Estimates for ideal, clean interfaces

Formula  Theory  Remark  W_sep [J/m²]
rutile IrO2 (101)/cubic YSe (100) junction  surrogate r2SCAN+rVV10  -  3.35
cubic Li2S (110)/orthorhombic V2MoO8 (010) junction  surrogate r2SCAN+rVV10  -  1.17
P21/c Pt5Se4(001) on Immm Ti3B4(001)  surrogate r2SCAN+rVV10  -  2.9
Pm-3m LaPd3(111) on P6/mmm TaB2(0001)  surrogate r2SCAN+rVV10  -  3.71
In (101)/lithium metasilicate-structured Li2SiO3 (100) stack  surrogate r2SCAN+rVV10  this method failed a lab check: a work of adhesion's change between two substrates  0.3
hexagonal NiSb (10-10)/cubic Cu3TaSe4 (100) junction  surrogate r2SCAN+rVV10  this method failed a lab check: work of separation  0.7
Fm-3m Au(111) on P63/mmc Hf2S(0001)  surrogate r2SCAN+rVV10  -  3.95
γ′-Cu3Al (021)/hexagonal Ti2AlC (0001) junction  surrogate r2SCAN+rVV10  -  4.11
WC-type ZrTe (10-10)/orthorhombic SrH2 (001) junction  surrogate r2SCAN+rVV10  this method failed a lab check: work of separation  0.41
tetragonal PtS (100)/rhombohedral RbHoS2 (0001) junction  surrogate r2SCAN+rVV10  -  0.74
β-W (110)/hexagonal LaGa2 (10-11) junction  surrogate r2SCAN+rVV10  -  3.35
I-42m Ag2BaGeS4(100) on I4122 CdAs2(100)  surrogate r2SCAN+rVV10  -  0.62
In (101)/anti-CdI2-structured Nb2C (0001) stack  surrogate r2SCAN+rVV10  this method has passed no lab check, and failed one on pairs that react  3.27
cubic Nb3Ge (100)/cubic Pd3Sn (100) junction  surrogate r2SCAN+rVV10  -  4.44
Pm-3m ThTe(110) on P-3m1 Sb2Te(0001)  surrogate r2SCAN+rVV10  -  1.21
Pb (111)/TiSi-terminated Mn5Si3-structured Ti5Si3 (10−11) stack  surrogate r2SCAN+rVV10  this method has passed no lab check, and failed one on pairs that react  1.68
Mo (110)/C40-structured TaSi2 (11−21) stack  surrogate r2SCAN+rVV10  this method has passed no lab check, and failed one on pairs that react  4.42
orthorhombic Ti6Ge5 (010)/trigonal SrZn2P2 (10-11) junction  surrogate r2SCAN+rVV10  this method failed a lab check: work of separation  1.01
cubic TmMg (100)/orthorhombic Pd3B (001) junction  surrogate r2SCAN+rVV10  -  3.72
rhombohedral KPrO2 (0001)/hexagonal ZnS (10-10) [4H polytype] junction  surrogate r2SCAN+rVV10  -  0.59
orthorhombic SrSn (001)/monoclinic Pt5Se4 (001) junction  surrogate r2SCAN+rVV10  -  1.39
Fd-3m MgCu2(110) on Pm-3m MgAu(100)  surrogate r2SCAN+rVV10  -  2.64
P63/m Ti3Se4(10-10) on I4/m Nb5Te4(100)  surrogate r2SCAN+rVV10  -  1.23
cubic LuS (100)/monoclinic Sc2Si2O7 (110) junction  surrogate r2SCAN+rVV10  this method failed a lab check: work of separation  1.19
L10 MnPt (110)/monoclinic TaTe2 (20-1) junction  surrogate r2SCAN+rVV10  -  1.34
bcc Cr (110)/trigonal Ta2C (10-10) junction  surrogate r2SCAN+rVV10  -  5.43
fcc Pd (110)/L12 HfIr3 (111) junction  surrogate r2SCAN+rVV10  -  4.07
Pm-3n V3Sb(111) on R-3m Cs2O(0001)  surrogate r2SCAN+rVV10  this method failed a lab check: work of separation  0.43
tetragonal AgGaS2 (110)/tetragonal Cu2HgGeS4 (110) junction  surrogate r2SCAN+rVV10  -  0.87
CrB-type TaB (010)/tetragonal CdSnAs2 (101) junction  surrogate r2SCAN+rVV10  this method failed a lab check: work of separation  3.05
Pm-3m Ti3InN(100) on P4/mmm Sr2Nb5O9(001)  surrogate r2SCAN+rVV10  -  3.51
cubic Mo3Ge (111)/hexagonal NiAs (10-11) junction  surrogate r2SCAN+rVV10  -  4.03